Compound & Space group & System & Method & Result \\
\hline
Sr₃LaLu₃S₈ (strontium lanthanum lutetium sulfide) & R3̄m & - & ML-r2SCAN+rVV10 & colour parameter L* 33.4 \\
RbPN2 & C2/c & at 300 K & ML-r2SCAN & ω at 50% κph accumulation 103 cm^-1 \\